These calculated values have been blurred a little, so none is exact

Q: What does approximate HSE06 give for the Al_Hf-Sn_Hf pair in monoclinic HfO2?
A: The transition level above valence band (-1/-3) is 4.71 eV.